Output of a DFT surrogate for possibly hypothetical materials.

ML-r²SCAN+rVV10 with HSE06 band edges run on P42/mnm GeO2(100) on I-42d CdSnP2(100) finished: Ev(GeO2) - Ev(CdSnP2) = -2.85 eV